Machine-learning estimates, not calculations

| crystal | functional | remark | ideal work of separation [J/m^2] |
|---|---|---|---|
| cubic HfRu(110) deposited on cubic Rh(110) | surrogate r2SCAN+rVV10 | - | 5.2 |
| tetragonal BaNb₇O₉(001) deposited on hexagonal C(0001) | surrogate r2SCAN+rVV10 | - | 0.8 |
| hexagonal ZnS(0001)B deposited on cubic PbTiO₃(100) | surrogate r2SCAN+rVV10 | - | 0.5 |
| hexagonal TiB₂(101̄2) deposited on tetragonal IrO₂(100) | surrogate r2SCAN+rVV10 | - | 4.3 |
| trigonal Ti₆O(101̄0) deposited on cubic Cu₃Au(111) | surrogate r2SCAN+rVV10 | - | 3.4 |
| rhombohedral Mo₃Te₄(101̄1) deposited on orthorhombic Ag₂BaSnS₄(001) | surrogate r2SCAN+rVV10 | this method failed a lab check: work of separation | 0.6 |
| cubic RuAl(111) deposited on orthorhombic V₆Si₅(011) | surrogate r2SCAN+rVV10 | - | 5.2 |
| trigonal SnS₂(0001) deposited on trigonal BaSb₂O₆(112̄0) | surrogate r2SCAN+rVV10 | - | 0.2 |
| Al(111)/monoclinic tungsten trioxide-structured WO₃(1̄01) interface | surrogate r2SCAN+rVV10 | this method failed a lab check: a work of adhesion's change between two substrates | 1.2 |
| cubic Pt(111) deposited on cubic YbHg(111) | surrogate r2SCAN+rVV10 | - | 3.4 |
| F-43m AlAs(110) on I-42d CuAlS2(101) | surrogate r2SCAN+rVV10 | - | 1 |
| P-6m2 LiPd(0001) on P-31m PbSb2O6(10-11) | surrogate r2SCAN+rVV10 | this method failed a lab check: work of separation | 3.5 |